Estimates, from a fitted model

Columns: ML-estimated volume per atom [Å³]; ML-estimated T_m [K]; ML-estimated nanoindentation hardness [GPa]
Au2AlPd2, 15.3 1323 3.97
AlSrH5O5Br6S, 19.3 535 1.06
Cs2Nd7, 48 957 0.59
SrTb3InCu3As7, 21 1481 4.23
GaH4NCl4, 17.5 400 0.82
AgIn0.7Sb0.3S2, 23 989 1.36
Gd4Mg7Ge6, 22 1643 4.22
Na8Be5B6O18, 10.4 1358 4.86